Estimates, from a fitted model

For each compound: ML-estimated Young modulus [gigapascals]; ML-estimated Debye temperature [K]; ML-estimated incompressibility [GPa]
Er2TlCuS4: 81, 240, 63
B1 Ce1 Mo1: 147, 300, 124
Eu3 Ge2 S7: 56, 250, 44.3
C3 Hf4 Sn1: 293, 420, 197
dimagnesium carbide (Mg2C): 196, 800, 98
Br1 P1 Ti1: 55, 250, 28.4
scandium difluoride (ScF2): 106, 480, 87
B4 Mn2 Se1: 267, 630, 157